Neural-network predictions for real and hypothetical materials (not first-principles results).

Compound  Space group  System  Method  Remark  Result
yttrium gold germanide Y8AuGe5  Cmmm, #65  -  ML-r2SCAN  -  shear modulus of elasticity 42.3 GPa
glassy GaSiNbOx (Ga:Si:Nb = 67:25:8)  -  -  ML-r2SCAN  a learned potential made the glass  static relative permittivity εr 9.2
Ag2HgSnSeS3  Cm, #8  Sr_Ag defect  ML-r2SCAN+rVV10 with HSE06 band edges  further charges may be stable  trap level Et − Ev (0/+) 0.77 eV
NbN2Br2  P-1, #2  Zr_Nb defect  an ML model of the study of a defect (r2SCAN+rVV10, against HSE06's band edges)  further charges may be stable  E_f(defect) at EF = (EV + EC)/2 for the most favorable chemical potentials 0.68 eV
CaSc5Al4  P4/mmm  -  ML-r2SCAN  -  shear modulus of elasticity 37.7 GPa
Ba-Pt-Al compound BaPt3Al2  P6/mmm, #191  -  ML-r2SCAN+rVV10  -  compression modulus 135 GPa
HfGeO4  Pa-3, #205  -  ML-r2SCAN  -  optical dielectric constant 4.25
Pm-3m TmMg(100) on Pnma BaCO3(101)  -  -  ML-r2SCAN+rVV10 with HSE06 band edges  this method failed a lab check; 4f levels left out  n-type Schottky barrier height 0.85 eV
Fm-3m NiSi2(110) on P-3m1 SrZn2As2(10-11)  -  -  ML-r2SCAN+rVV10 with HSE06 band edges  this method failed a lab check  n-type Schottky barrier height 0.94 eV
Ca2GdSbO6  R-3, #148  -  ML-r2SCAN  -  average electron effective mass 0.57 m_0
iron(110)/single-layer antimonene  -  -  ML-r2SCAN+rVV10 with HSE06 band edges  this method failed a lab check  n-type Schottky barrier height 0.81 eV
actinium ruthenium phosphide Ac2Ru12P7  P-6, #174  V_Ac⁰ defect, Ac-rich regime  ML-r2SCAN  -  defect formation enthalpy ΔHf 4.20 eV